At the ML-r2SCAN+rVV10 level, the Ar(110) (Fm-3m)/Si(110) (Fd-3m) interface (remark: this method failed a lab check) shows a W_sep of 0.12 J/m2.
At the ML-r2SCAN+rVV10 level, P21/c SrNb2O6(010) on I4/mmm Sm2O2Te(103) (remark: this method failed a lab check) shows a W_sep of 1.27 J/m2.